Machine-learning estimates, not calculations

trigonal PtSe2 (0001)/hexagonal Pt2Ge (10-10) interface | ML-r2SCAN+rVV10 | interfacial work of separation 1.36 J/m2
hexagonal Ti5Si3 (10-10)/cubic BaZrO3 (110) interface | ML-r2SCAN+rVV10 (remark: this method failed a lab check: work of separation) | interfacial work of separation 2.31 J/m2
monoclinic TiS3 (001)/tetragonal LiOH (001) interface | ML-r2SCAN+rVV10 | interfacial work of separation 0.2 J/m2
Ce(001) on LaOCl(001) (matlockite structure) | ML-r2SCAN+rVV10 (remark: this method failed a lab check: a work of adhesion's change between two substrates) | interfacial work of separation 0.77 J/m2
hexagonal BaAg5 (10-10)/hexagonal CdBr2 (0001) [4H polytype] interface | ML-r2SCAN+rVV10 (remark: this method failed a lab check: work of separation) | interfacial work of separation 0.57 J/m2
cubic Rb2SnCl6 (110)/cubic HfO2 (110) interface | ML-r2SCAN+rVV10 | interfacial work of separation 0.43 J/m2
rhombohedral RbDyO2 (10-14)/cubic CeO2 (110) interface | ML-r2SCAN+rVV10 | interfacial work of separation 1.34 J/m2
rhombohedral Ti5Al2C3 (0001)/hexagonal MoP (10-10) interface | ML-r2SCAN+rVV10 | interfacial work of separation 4.54 J/m2
tetragonal TaRu (110)/tetragonal Gd2BiO2 (103) interface | ML-r2SCAN+rVV10 | interfacial work of separation 2.58 J/m2
hexagonal Hf2S (0001)/orthorhombic TiB (001) interface | ML-r2SCAN+rVV10 | interfacial work of separation 5 J/m2
trigonal Sc2C (0001)/cubic CuAu3 (100) interface | ML-r2SCAN+rVV10 | interfacial work of separation 3.58 J/m2
hexagonal CdSe (11-20)/cubic LiH (100) interface | ML-r2SCAN+rVV10 | interfacial work of separation 0.29 J/m2
cubic PtSn2 (110)/cubic YH2 (110) interface | ML-r2SCAN+rVV10 | interfacial work of separation 1.6 J/m2
rhombohedral CuGaO2 (01-12)/cubic GaSb (110) interface | ML-r2SCAN+rVV10 | interfacial work of separation 0.68 J/m2
W (111) [Pm-3n]/cubic LaH2 (111) interface | ML-r2SCAN+rVV10 | interfacial work of separation 3.15 J/m2
orthorhombic FeB (210)/orthorhombic CrB4 (101) interface | ML-r2SCAN+rVV10 | interfacial work of separation 3.64 J/m2